Estimated by a model fitted to DFT

Ca on Hf's site next to Mn on Hf's site in monoclinic HfO2 (P21/c) was studied in ML-estimated HSE (remark: shallow levels aren't counted), where its transition level above valence band (-1/-2) equals 1.6 eV.